Estimated by a model fitted to DFT

Compound; Space group; Case; Method; Result
ZrO2 (zirconium oxide); P42/nmc, No. 137; vanadium diffusing interstitially, tetragonal, charge state +2; ML-estimated r2SCAN meta-GGA; migration barrier 2.3 eV
GeO2; -; interstitial C [-2], α-quartz; surrogate HSE06; migration energy 2.04 eV
SnO; P4/nmm; diffusing Ta interstitials in charge state +4, tetragonal; ML-r2SCAN; migration energy 1.24 eV
AlAs; F-43m; Al-site Si with an adjacent Al vacancy, q = -2, zinc-blende; ML-HSE06; rate-limiting migration barrier 2.47 eV
wurtzite ZnO; -; Fe substituting Zn and migrating via a Zn vacancy in charge state -1; ML-estimated HSE06; hopping barrier for long-range diffusion 1.39 eV
SiC; F-43m; cobalt migration by the interstitial mechanism, 3C, charge +2; ML-estimated r2SCAN; diffusion barrier 2.2 eV
HfSiO4; -; As on interstitial sites with charge +5, zircon-type; estimated HSE06; energy barrier for diffusion (excluding formation) 1.53 eV
ZrN; -; P_N + V_N complex, rock-salt; ML-predicted r2SCAN; long-range migration barrier 3.97 eV
HfO2; P21/c; interstitial Ag diffusion, monoclinic, charge 0; estimated HSE06; hopping barrier for long-range diffusion 2.09 eV
YF3; Pnma; tin migration by the interstitial mechanism, orthorhombic, charge +4; surrogate r2SCAN; migration enthalpy 2.18 eV
rock-salt MgO; -; Ba substituting Mg and migrating via a Mg vacancy carrying total charge -2; surrogate r2SCAN; migration barrier 2.63 eV
TaN; -; Si_N–V_N complex, WC-type; ML-r2SCAN; migration barrier 5.24 eV
TiO2; -; Sb_Ti–V_Ti pair [-3], rutile; estimated r2SCAN; migration barrier 2.22 eV
Ge; Fd-3m; mobile interstitial Sr carrying total charge +2, diamond-cubic; ML-r2SCAN; rate-limiting migration barrier 1.44 eV
MoS2; P63/mmc; P_i [0], bulk 2H; surrogate r2SCAN; migration barrier 0.81 eV
Si; -; Sb(Si) diffusing via V(Si) with charge +2, diamond-cubic; surrogate r2SCAN; hopping barrier for long-range diffusion 1.59 eV
Sc2O3; Ia-3; interstitial Pd [0], bixbyite; surrogate r2SCAN; hopping barrier for long-range diffusion 1 eV
Al2O3; C2/m; interstitial Co atoms in the +2 charge state, θ-phase; surrogate HSE06; diffusion barrier 0.42 eV
WS2; P63/mmc; vanadium migration by the interstitial mechanism, bulk 2H, charge 0; ML-predicted r2SCAN; migration barrier 1.4 eV
Ag; Fm-3m; F_Ag + V_Ag complex, fcc; surrogate r2SCAN; hopping barrier for long-range diffusion 0.45 eV
diamond; -; +1 state of interstitially diffusing Ti; ML-r2SCAN; rate-limiting migration barrier 1.93 eV
CaF2; -; Ca-site Sn with an adjacent Ca vacancy with charge 0, fluorite-type; surrogate r2SCAN; energy barrier for diffusion (excluding formation) 2.43 eV
cubic BN; -; -3 state of La_B bound to a nearest-neighbour B vacancy; ML-predicted r2SCAN; kinetic barrier to long-range diffusion 4.01 eV
rock-salt TiC; -; As_Ti + V_Ti complex; surrogate r2SCAN; diffusion barrier 4.87 eV